Estimated by a model fitted to DFT

We ran estimated r²SCAN+rVV10 on a rhombohedral Cs2O (0001)/tetragonal RbN3 (112) junction and found that its work of separation W_sep is 0.2 J m-2.

When Li(110) on Zr-ended SrZrO3(010) (orthorhombic perovskite structure) is calculated with estimated r²SCAN+rVV10 (remark: this method failed a lab check: a work of adhesion's change between two substrates), the work of separation W_sep is 1.1 J m-2.

We ran estimated r²SCAN+rVV10 on a cubic CoAl (110)/cubic AgBr (100) junction (remark: this method failed a lab check: work of separation) and found that its work of separation W_sep is 1.1 J m-2.

We ran estimated r²SCAN+rVV10 on a TiO2 (101) (P4_2/mnm)/MoSi2-type OsAl2 (110) junction and found that its work of separation W_sep is 1.7 J m-2.

We ran estimated r²SCAN+rVV10 on a pyrochlore Bi2Ru2O7 (111)/cubic ZnS (111)A junction (remark: this method failed a lab check: work of separation) and found that its work of separation W_sep is 1.3 J m-2.

We ran estimated r²SCAN+rVV10 on Pm-3n V3Si(110) on F-43m InSb(110) (remark: this method failed a lab check: work of separation) and found that its work of separation W_sep is 2.9 J m-2.

When a hexagonal TaSi2 (0001)/hexagonal Ru (10-11) junction is calculated with estimated r²SCAN+rVV10, the work of separation W_sep is 5.8 J m-2.

When Ru (0001) deposited on wurtzite-type BeO (11−20) is calculated with estimated r²SCAN+rVV10 (remark: this method failed a lab check: a work of adhesion's change between two substrates), the work of separation W_sep is 1.1 J m-2.